Q: What does ML-HSE06+SOC give for In0.9375Ga0.0625P0.5625Sb0.4375/In0.3125Al0.6875As on GaSb(001) (remark: this method failed a lab check)?
A: The hole barrier from the first layer into the second layer is 0.3 eV.

Q: What does ML-HSE06+SOC give for the AlxGa1−xAs (x = 0.875)/In0.5625Ga0.4375P0.5625Sb0.4375 heterojunction, coherently strained to (001)-oriented GaAs (remark: this method failed a lab check)?
A: The hole barrier from the first layer into the second layer is -1.1 eV.

Task: estimate the ML-HSE06+SOC result for the InxGa1−xAs (x = 0.5625)/In0.9375Al0.0625As0.5Sb0.5 heterojunction, coherently strained to (001)-oriented InP (remark: this method failed a lab check).
Answer: hole barrier from the first layer into the second layer -0.7 eV

Q: What does ML-HSE06+SOC give for the In0.1875Al0.8125As0.6875P0.3125/AlxGa1−xP (x = 0.125) heterojunction, coherently strained to (001)-oriented GaAs (remark: this method failed a lab check)?
A: The hole barrier from the first layer into the second layer is -0.2 eV.

Q: What does ML-HSE06+SOC give for the In0.4375Al0.5625As0.4375P0.5625/InxAl1−xP (x = 0.1875) heterojunction, coherently strained to (110)-oriented AlSb (remark: this method failed a lab check)?
A: The hole barrier from the first layer into the second layer is 0.1 eV.

Q: What does ML-HSE06+SOC give for the InxAl1−xAs (x = 0.25)/In0.3125Al0.25Ga0.4375As heterojunction, coherently strained to (001)-oriented InAs0.0625P0.9375 (remark: this method failed a lab check)?
A: The hole barrier from the first layer into the second layer is -0.3 eV.

Task: estimate the ML-HSE06+SOC result for the AlxGa1−xAs (x = 0.9375)/Si1−xGex (x = 0.78125) heterojunction, coherently strained to (110)-oriented Ge (remark: this method failed a lab check).
Answer: hole barrier from the first layer into the second layer -1.1 eV

Task: estimate the ML-HSE06+SOC result for the Zn0.4375Cd0.5625Se0.75Te0.25/ZnxCd1−xS (x = 0.125) heterojunction, coherently strained to (001)-oriented InP (remark: this method failed a lab check).
Answer: hole barrier from the first layer into the second layer 0.9 eV

Task: estimate the ML-HSE06+SOC result for the AlAs1−xSbx (x = 0.4375)/In0.75Ga0.25As0.3125P0.6875 heterojunction, coherently strained to (001)-oriented GaAs (remark: this method failed a lab check).
Answer: hole barrier from the first layer into the second layer 0.3 eV

Task: estimate the ML-HSE06+SOC result for In0.4375Ga0.5625As0.3125P0.6875/GaAs on InP(001) (remark: this method failed a lab check).
Answer: hole barrier from the first layer into the second layer -0.3 eV

Task: estimate the ML-HSE06+SOC result for Hg0.625Cd0.375S0.3125Se0.6875/ZnTe on GaSb(001) (remark: this method failed a lab check).
Answer: hole barrier from the first layer into the second layer -0.4 eV

Task: estimate the ML-HSE06+SOC result for the Al0.875Ga0.125As0.8125Sb0.1875/AlAs1−xPx (x = 0.6875) heterojunction, coherently strained to (001)-oriented GaAs (remark: this method failed a lab check).
Answer: hole barrier from the first layer into the second layer 0.7 eV

Q: What does ML-HSE06+SOC give for the InxGa1−xAs (x = 0.0625)/AlAs1−xSbx (x = 0.5) heterojunction, coherently strained to (110)-oriented MgS0.625Te0.375 (remark: this method failed a lab check)?
A: The hole barrier from the first layer into the second layer is 0.2 eV.

Task: estimate the ML-HSE06+SOC result for the InAs1−xPx (x = 0.9375)/HgxZn1−xTe (x = 0.1875) heterojunction, coherently strained to (110)-oriented AlSb (remark: this method failed a lab check).
Answer: hole barrier from the first layer into the second layer -0.2 eV

Task: estimate the ML-HSE06+SOC result for the magnesium sulfide/InxGa1−xAs (x = 0.25) heterojunction, coherently strained to (001)-oriented GaAs (remark: this method failed a lab check).
Answer: hole barrier from the first layer into the second layer -2.5 eV

Q: What does ML-HSE06+SOC give for the Si1−xGex (x = 0.75)/Si1−xGex (x = 0.0625) heterojunction, coherently strained to (001)-oriented Si0.95Ge0.05 (remark: this method failed a lab check)?
A: The hole barrier from the first layer into the second layer is 0.7 eV.

Task: estimate the ML-HSE06+SOC result for the In0.1875Al0.8125As0.125Sb0.875/InP1−xSbx (x = 0.1875) heterojunction, coherently strained to (001)-oriented In0.2Ga0.8As (remark: this method failed a lab check).
Answer: hole barrier from the first layer into the second layer 0.5 eV

Task: estimate the ML-HSE06+SOC result for GaAs0.4375P0.5625/In0.1875Al0.8125P on GaAs(001) (remark: this method failed a lab check).
Answer: hole barrier from the first layer into the second layer 0.7 eV

Task: estimate the ML-HSE06+SOC result for the HgxZn1−xTe (x = 0.4375)/CdxMg1−xTe (x = 0.25) heterojunction, coherently strained to (110)-oriented CdTe (remark: this method failed a lab check).
Answer: hole barrier from the first layer into the second layer 0.8 eV

Task: estimate the ML-HSE06+SOC result for the HgxCd1−xS (x = 0.5)/In0.25Al0.4375Ga0.3125As0.25P0.3125Sb0.4375 heterojunction, coherently strained to (110)-oriented InP (remark: this method failed a lab check).
Answer: hole barrier from the first layer into the second layer -1.0 eV

Task: estimate the ML-HSE06+SOC result for the Ge1−xSnx (x = 0.09375)/InxGa1−xAs (x = 0.0625) heterojunction, coherently strained to (110)-oriented GaAs (remark: this method failed a lab check).
Answer: hole barrier from the first layer into the second layer 0.8 eV

Task: estimate the ML-HSE06+SOC result for In0.3125Al0.6875P/In0.3125Al0.6875As0.9375Sb0.0625 on InP(001) (remark: this method failed a lab check).
Answer: hole barrier from the first layer into the second layer -0.3 eV

Task: estimate the ML-HSE06+SOC result for the In0.8125Ga0.1875As0.6875P0.3125/In0.375Ga0.625As0.25Sb0.75 heterojunction, coherently strained to (001)-oriented InP (remark: this method failed a lab check).
Answer: hole barrier from the first layer into the second layer -0.9 eV

Q: What does ML-HSE06+SOC give for the CdxMg1−xS (x = 0.75)/InxAl1−xAs (x = 0.375) heterojunction, coherently strained to (001)-oriented InP (remark: this method failed a lab check)?
A: The hole barrier from the first layer into the second layer is -1.3 eV.

Q: What does ML-HSE06+SOC give for the InxGa1−xP (x = 0.1875)/AlxGa1−xAs (x = 0.1875) heterojunction, coherently strained to (001)-oriented GaAs (remark: this method failed a lab check)?
A: The hole barrier from the first layer into the second layer is -0.3 eV.

Q: What does ML-HSE06+SOC give for the GaAs1−xSbx (x = 0.3125)/Al0.3125Ga0.6875As0.75Sb0.25 heterojunction, coherently strained to (001)-oriented In0.625Al0.375As (remark: this method failed a lab check)?
A: The hole barrier from the first layer into the second layer is 0.2 eV.

Q: What does ML-HSE06+SOC give for the Al0.1875Ga0.8125As0.125Sb0.875/InxGa1−xSb (x = 0.0625) heterojunction, coherently strained to (001)-oriented InP (remark: this method failed a lab check)?
A: The hole barrier from the first layer into the second layer is -0.2 eV.

Task: estimate the ML-HSE06+SOC result for the InxAl1−xP (x = 0.875)/aluminum arsenide heterojunction, coherently strained to (001)-oriented GaAs (remark: this method failed a lab check).
Answer: hole barrier from the first layer into the second layer 0.1 eV

Task: estimate the ML-HSE06+SOC result for the InxAl1−xP (x = 0.75)/In0.4375Al0.1875Ga0.375As heterojunction, coherently strained to (001)-oriented InP (remark: this method failed a lab check).
Answer: hole barrier from the first layer into the second layer -0.4 eV

Task: estimate the ML-HSE06+SOC result for the AlAs1−xSbx (x = 0.5625)/AlxGa1−xSb (x = 0.6875) heterojunction, coherently strained to (110)-oriented AlAs0.5Sb0.5 (remark: this method failed a lab check).
Answer: hole barrier from the first layer into the second layer -0.6 eV

Q: What does ML-HSE06+SOC give for the InxGa1−xP (x = 0.3125)/AlxGa1−xP (x = 0.25) heterojunction, coherently strained to (001)-oriented GaSb (remark: this method failed a lab check)?
A: The hole barrier from the first layer into the second layer is 0.0 eV.

Task: estimate the ML-HSE06+SOC result for the In0.5Ga0.5As0.9375Sb0.0625/indium phosphide heterojunction, coherently strained to (001)-oriented InP (remark: this method failed a lab check).
Answer: hole barrier from the first layer into the second layer 0.5 eV